Estimates only: a machine-learned model predicted what each named method would give, and no value below is a calculation or measurement. Some random noise has been added.

If you need the interfacial segregation energy for S at a site normally held by Si at the interface of Si(110) with an overlayer of Ga (α-gallium) (remark: an idealized interface), ML-estimated r2SCAN gives -2.2 eV.
System: a complex of an extra Co atom between lattice sites and Si on the O sublattice at nearest-neighbour separation in wurtzite BeO; functional: ML-estimated HSE06; defect-pair binding energy (all species neutral, positive for attraction): 5.94 eV.
The ML-estimated HSE06 data give the neutral-pair binding energy (positive when the pair is more stable than its separate neutral parts) for Y occupying one Si site directly beside Cl occupying one Si site in silicon as 3.7 eV.
[ML-estimated HSE06] The neutral complex binding energy for the Ru_Si substitutional defect and the Pd interstitial in adjacent positions in the HfSiO4 (I41/amd) lattice is 4.8 eV.
Note on Ru(0001) deposited over 6.5 P atoms per square nanometre on andalusite-type Al2SiO5(001) (remark: this method failed a lab check: a work of adhesion's change between two substrates): relaxed separation energy per unit area with ML-estimated r2SCAN+rVV10 is 1.0 J/m².
Q: What is the ML-estimated r2SCAN work of separation (relaxed, with the impurity staying on whichever surface gives the lower energy) for Ru(0001)/B-type pentoxide-type Ta2O5(100) with H at an areal density of 11.2 nm^-2 between film and substrate (remark: not checked against measurements)? A: 0.1 J/m².
With exchange and correlation described by ML-estimated r2SCAN, the relaxed work of separation (impurity left on the energetically preferred surface) for an overlayer of CoAl(110) on MgO(001) (rock salt structure) with an amount of N equivalent to 0.40 ML at the buried interface (remark: not checked against measurements) is 1.14 J/m2.
ML-estimated HSE06 neutral-pair binding energy (positive when the pair is more stable than its separate neutral parts) for an interstitial Cu atom immediately neighbouring Co on a host lattice site in Si: 1.9 eV.
The bulk-to-interface transfer energy (dopant energy at the best interface site minus that in the semiconductor) for the Al_i defect at the interface of Si(001) with an overlayer of PdAs2 (remark: an idealized interface), according to ML-estimated r2SCAN, is -3.0 eV.
We report the ML-estimated HSE06 pair binding energy for the nearest-neighbour configuration of an interstitial Li atom and interstitial Ni in zinc-blende ZnSe (remark: all defects neutral) as 1.09 eV.
According to ML-estimated r2SCAN, the interfacial work of separation (both surfaces relaxed, impurity retained by the one that binds it more strongly) for Cu3Au(111) bonded to C49-type TiSi2(111) with F impurities at 8.0e14 cm⁻² in between (remark: not checked against measurements) equals 0.6 J/m2.
